{"compound": "diamond (110) with a TaPt3 overlayer", "method": "ML-DFT (r2SCAN)", "interface energy [J/m²]": 4.58}
{"compound": "F-terminated diamond (111) with a HfRh3 overlayer", "method": "ML-DFT (r2SCAN)", "interface energy [J/m²]": -3.58}